These calculated values have been blurred a little, so none is exact

{"compound": "4H-SiC", "space_group": "P63mc", "system": "Mg on Si's site next to Mg on Si's site", "method": "approximate HSE06", "remark": "Mg_Si–Mg_Si can rearrange into a lower defect", "(2-/-) double acceptor level above the valence band [eV]": 1.14}
{"compound": "monoclinic HfO2", "system": "lithium–lanthanum defect pair (Li_i–La_Hf)", "method": "approximate HSE06", "(+/2+) double donor level above the valence band [eV]": -0.22}